Estimates for ideal, clean interfaces

tetragonal TiGa3(001) on top of cubic PbSe(100) by ML-estimated r2SCAN+rVV10 (remark: this method failed a lab check: work of separation) → work of separation 1.39 J/m²
Ca(111) on KBr(001) (rock salt structure) by ML-estimated r2SCAN+rVV10 (remark: this method failed a lab check: a work of adhesion's change between two substrates) → work of separation 0.22 J/m²
R-3c AlF3(10-14) on Ia-3 AgSbF6(110) by ML-estimated r2SCAN+rVV10 → work of separation 0.76 J/m²
Fm-3m VH2(110) on Fm-3m SrS(100) by ML-estimated r2SCAN+rVV10 (remark: this method failed a lab check: work of separation) → work of separation 1.11 J/m²
oP10-CrB4(101) on top of tetragonal Pd4Se(100) by ML-estimated r2SCAN+rVV10 → work of separation 3.7 J/m²
Re(0001)/Mo-ended Mo3Si(001) interface by ML-estimated r2SCAN+rVV10 (remark: this method has passed no lab check, and failed one on pairs that react) → work of separation 4.51 J/m²
orthorhombic YGe(001) on top of orthorhombic BaCO3(100) by ML-estimated r2SCAN+rVV10 (remark: this method failed a lab check: work of separation) → work of separation 0.86 J/m²
cubic TiC(100) on top of monoclinic MgWO4(010) by ML-estimated r2SCAN+rVV10 (remark: this method failed a lab check: work of separation) → work of separation 0.58 J/m²
tetragonal Ir3Si(101) on top of wurtzite-derived Zn2PN3(100) by ML-estimated r2SCAN+rVV10 (remark: this method failed a lab check: work of separation) → work of separation 2.18 J/m²
tetragonal ZrAl3(001) on top of cubic CoGa(110) by ML-estimated r2SCAN+rVV10 → work of separation 3.21 J/m²
tetragonal CoGa3(001) on top of bcc V(100) by ML-estimated r2SCAN+rVV10 → work of separation 4.03 J/m²
P63/mcm Ti5Si3(10-10) on Fd-3m LaMg2(110) by ML-estimated r2SCAN+rVV10 → work of separation 2.44 J/m²